Crystal & Space group & Case & Theory & Activation energy for migration [eV] \\
\hline
RbLiPuO$_{3}$ & P2$_{1}$/m, no. 11 & $\mathrm{O_{i}}$ diffusion, ion charge: -2, path: the easiest & ML-r2SCAN+U on a learned potential's paths & 0.86 \\
ScRhIrIn & F-43m & Rh migration by the interstitial mechanism, path: the easiest & ML-r2SCAN on a learned potential's paths & 0.72 \\